Estimates, from a fitted model

Columns: ML-estimated direct gap [eV]; ML-estimated fundamental band gap [eV]; ML-estimated Debye temperature [K]
Li₂EuIn₄SnSe₁₀: 1.73, 1.7, 190
Zn₂FeHO₄: 2.92, 2.5, 430
Li₆MoN₄: 3.58, 2.9, 600